A fitted model's guesses

| Crystal | Functional | Remark | Young's modulus E [GPa] |
|---|---|---|---|
| melt-quenched amorphous magnesium zirconium oxide (Zr/(Mg+Zr) = 0.15) | ML-r2SCAN+rVV10 | a learned potential made the glass | 128 |
| melt-quenched amorphous BaTaHfOx (Ba:Ta:Hf = 55:28:17) | ML-r2SCAN+rVV10 | a learned potential made the glass | 55 |
| melt-quenched amorphous TiHfLaOx (Ti:Hf:La = 49:36:15) | ML-r2SCAN+rVV10 | a learned potential made the glass | 122 |
| melt-quenched amorphous Zr–In–Te (19 at.% Zr, 16 at.% In and 65 at.% Te) | ML-r2SCAN+rVV10 | a learned potential made the glass | 28.0 |